## Nb64Ni26Pt10 glass
ML-r²SCAN results
remark: a learned potential made the glass
energy of formation: -0.1 eV/atom

## Co84B11Fe5 glass
ML-r²SCAN results
remark: a learned potential made the glass
energy of formation: 0.1 eV/atom

## amorphous Si93Fe7 oxide
ML-r2SCAN+rVV10 results
remark: a learned potential made the glass
energy of formation: -2.9 eV/atom

## amorphous 63.8ZnO–29.8ZrO2–6.4In2O3 (mol%)
ML-r2SCAN+rVV10 results
remark: a learned potential made the glass
energy of formation: -2.3 eV/atom

## amorphous Y38Zn30Fe25Ti7 oxide
ML-r2SCAN+rVV10 results
remark: a learned potential made the glass
energy of formation: -2.8 eV/atom

## amorphous 72.2GeO2–18.3K2O–9.5ZnO (mol%)
ML-r2SCAN+rVV10 results
remark: a learned potential made the glass
energy of formation: -1.8 eV/atom

## amorphous 76.9In2O3–8.3Al2O3–14.8SnO2 (mol%)
ML-r2SCAN+rVV10 results
remark: a learned potential made the glass
energy of formation: -1.9 eV/atom

## amorphous Ge8Si64Sb28
ML-r2SCAN+rVV10 results
remark: a learned potential made the glass
energy of formation: 0.2 eV/atom

## amorphous Ge48Sb8Se15Te29
ML-r2SCAN+rVV10 results
remark: a learned potential made the glass
energy of formation: 0.0 eV/atom

## amorphous B42Ti34Ba24 oxynitride with 11% N
ML-r2SCAN+rVV10 results
remark: a learned potential made the glass
energy of formation: -2.8 eV/atom

## amorphous 43.7ZnO–35.5GeO2–19.3WO3–1.5Ga2O3 (mol%)
ML-r2SCAN+rVV10 results
remark: a learned potential made the glass
energy of formation: -1.8 eV/atom

## amorphous Sn8As9Se72Te11
ML-r2SCAN+rVV10 results
remark: a learned potential made the glass
energy of formation: 0.0 eV/atom

## amorphous 43.9Li2O–56.1HfO2 (mol%)
ML-r2SCAN+rVV10 results
remark: a learned potential made the glass
energy of formation: -3.1 eV/atom

## amorphous La65Si35 oxynitride with 47% N
ML-r2SCAN+rVV10 results
remark: a learned potential made the glass
energy of formation: -2.5 eV/atom

## amorphous 52Nb2O5–48Ta2O5 (mol%)
ML-r2SCAN+rVV10 results
remark: a learned potential made the glass
energy of formation: -2.9 eV/atom

## amorphous Nb18Se56As26
ML-r2SCAN+rVV10 results
remark: a learned potential made the glass
energy of formation: -0.4 eV/atom

## amorphous Ge26Te32Se42
ML-r2SCAN+rVV10 results
remark: a learned potential made the glass
energy of formation: -0.1 eV/atom

## amorphous 50.7SnO2–25.4Al2O3–23.9P2O5 (mol%)
ML-r2SCAN+rVV10 results
remark: a learned potential made the glass
energy of formation: -2.4 eV/atom

## Fe71B8Hf21 glass
ML-r²SCAN results
remark: a learned potential made the glass
energy of formation: 0.0 eV/atom

## amorphous 51.3Ga2O3–16.8Nb2O5–23.5WO3–8.4SnO2 (mol%)
ML-r2SCAN+rVV10 results
remark: a learned potential made the glass
energy of formation: -2.2 eV/atom

## amorphous 44HfO2–24CaO–17MgO–15ZrO2 (mol%)
ML-r2SCAN+rVV10 results
remark: a learned potential made the glass
energy of formation: -3.5 eV/atom

## amorphous 53HfO2–17SiO2–15MgO–15TiO2 (mol%)
ML-r2SCAN+rVV10 results
remark: a learned potential made the glass
energy of formation: -3.4 eV/atom

## amorphous 55Al2O3–35.7SiO2–9.3SrO (mol%)
ML-r2SCAN+rVV10 results
remark: a learned potential made the glass
energy of formation: -3.2 eV/atom

## Ge25Nb75 glass
ML-r2SCAN+rVV10 results
remark: a learned potential made the glass
energy of formation: -0.2 eV/atom